Learned estimates of DFT results for possibly hypothetical materials:

At the ML-r2SCAN level, Na3AlH6 (R-3) shows an isotope-pure κ_ph at T = 300 K, averaged over directions (BTE, r2SCAN) of 4.4 W/mK.
According to ML-r2SCAN, rhombohedral SnZnO3 (R-3) has an isotope-pure κ_ph at T = 300 K, averaged over directions (BTE, r2SCAN) of 7.1 W/mK.
According to ML-r2SCAN, rhombohedral GaLiO2 (R-3m) has an isotope-pure κ_ph at T = 300 K, averaged over directions (BTE, r2SCAN) of 10.7 W/mK.
According to ML-r2SCAN+rVV10, orthorhombic Bi2MgSr2 (Cmc2_1) (at 300 K) has a phonon thermal conductivity of the isotopically pure crystal of 1.46 W/mK.
At the ML-r2SCAN level, monoclinic NaH2PO3 (P2_1/m) (at 300 K) shows a phonon thermal conductivity of the isotopically pure crystal of 1.75 W/mK.
At the ML-r2SCAN+rVV10 level, monoclinic ZrPbNa2Se4 (C2/c) (at 300 K) shows a phonon thermal conductivity of the isotopically pure crystal of 1.06 W/mK.
At the ML-r2SCAN level, orthorhombic Rh3AcO6 (Cmcm) shows an isotope-pure κ_ph at T = 300 K, averaged over directions (BTE, r2SCAN) of 22.6 W/mK.
At the ML-r2SCAN level, triclinic C13H12ClNO (P-1) (at 300 K) shows a phonon thermal conductivity of the isotopically pure crystal of 1.54 W/mK.
At the ML-r2SCAN+U+rVV10 level, orthorhombic Sn3O7 (Pmmn) (at 300 K) shows a phonon thermal conductivity of the isotopically pure crystal of 18.9 W/mK.
According to ML-r2SCAN, tetragonal Pd2Lu2O5 (P4_2/m) (at 300 K) has a phonon thermal conductivity of the isotopically pure crystal of 5.9 W/mK.
According to ML-r2SCAN, Ba3Sn2 (P43212) (at 300 K) has a phonon thermal conductivity of the isotopically pure crystal of 0.74 W/mK.
According to ML-r2SCAN, trigonal GaCsAsH (P3m1) (at 300 K) has a phonon thermal conductivity of the isotopically pure crystal of 3.8 W/mK.
According to ML-r2SCAN+rVV10, orthorhombic MoMnSe2S2 (Pmc2_1) (temperature: 300) has an isotope-pure κ_ph at T = 300 K, averaged over directions (BTE, r2SCAN) of 26.8 W/mK.
According to ML-r2SCAN, monoclinic Au3W3Mg6Y4O26 (C2/c) (at 300 K) has a phonon thermal conductivity of the isotopically pure crystal of 4.0 W/mK.
At the ML-r2SCAN+rVV10 level, monoclinic Ga2Ba3Se6 (C2/c) (at 300 K) shows a phonon thermal conductivity of the isotopically pure crystal of 0.73 W/mK.
According to ML-r2SCAN, monoclinic TiCaO3 (P2_1/c) (at 300 K) has a phonon thermal conductivity of the isotopically pure crystal of 3.7 W/mK.
According to ML-r2SCAN, cubic La2Pb2O7 (Fd-3m) (at 300 K) has a phonon thermal conductivity of the isotopically pure crystal of 5.0 W/mK.
At the ML-r2SCAN level, tetragonal Sr2S3 (I4_1md) shows an isotope-pure κ_ph at T = 300 K, averaged over directions (BTE, r2SCAN) of 0.97 W/mK.
At the ML-r2SCAN+rVV10 level, cubic Ga3VAlMg2N7 (P-43m) shows an isotope-pure κ_ph at T = 300 K, averaged over directions (BTE, r2SCAN) of 78 W/mK.
According to ML-r2SCAN+rVV10, triclinic Zn3V3Al5Mg3S18 (P-1) has an isotope-pure κ_ph at T = 300 K, averaged over directions (BTE, r2SCAN) of 5.8 W/mK.
According to ML-r2SCAN, tetragonal CaSe4SO10 (P4/m) (at 300 K) has a phonon thermal conductivity of the isotopically pure crystal of 1.12 W/mK.
At the ML-r2SCAN+rVV10 level, monoclinic Ga4In3ScSr6P12 (Cm) (at 300 K) shows a phonon thermal conductivity of the isotopically pure crystal of 2.40 W/mK.
At the ML-r2SCAN level, orthorhombic LiAmC2O6 (Pmna) (at 300 K) shows a phonon thermal conductivity of the isotopically pure crystal of 2.30 W/mK.
At the ML-r2SCAN level, monoclinic PbSiP2O8 (C2/c) (at 300 K) shows a phonon thermal conductivity of the isotopically pure crystal of 2.10 W/mK.
According to ML-r2SCAN+rVV10, tetragonal GdKTe4 (P4/nbm) has an isotope-pure κ_ph at T = 300 K, averaged over directions (BTE, r2SCAN) of 1.46 W/mK.
At the ML-r2SCAN+rVV10 level, orthorhombic AuLaSrS3 (Cmcm) (at 300 K) shows a phonon thermal conductivity of the isotopically pure crystal of 1.01 W/mK.
At the ML-r2SCAN+rVV10 level, rhombohedral FrCeH20C16S4 (R-3m) (at 300 K) shows a phonon thermal conductivity of the isotopically pure crystal of 1.60 W/mK.
At the ML-r2SCAN level, tetragonal SnMgAs2 (I-42d) shows an isotope-pure κ_ph at T = 300 K, averaged over directions (BTE, r2SCAN) of 13.9 W/mK.
According to ML-r2SCAN+rVV10, rhombohedral InCaSbS (R3m) has an isotope-pure κ_ph at T = 300 K, averaged over directions (BTE, r2SCAN) of 2.40 W/mK.
According to ML-r2SCAN, orthorhombic RbDySe2O8 (Pnna) (at 300 K) has a phonon thermal conductivity of the isotopically pure crystal of 1.17 W/mK.
At the ML-r2SCAN level, monoclinic In5RbS8 (C2/m) shows an isotope-pure κ_ph at T = 300 K, averaged over directions (BTE, r2SCAN) of 0.71 W/mK.
At the ML-r2SCAN+U level, tetragonal Fe2SeO6 (P4_2/mnm) (at 300 K) shows a phonon thermal conductivity of the isotopically pure crystal of 17.3 W/mK.